Rough figures, taken from calculations and perturbed at random

Formula; Space group; Case; Theory; Result
tetragonal SrTiO3; -; interstitial Si atom in charge state +4; approximate r2SCAN; hopping barrier for long-range diffusion (in all three dimensions) 2.15 eV
HfO2; P21/c; Na(i) in charge state +1, monoclinic; approximate HSE06; migration barrier (within the (-1 0 2) plane) 2.99 eV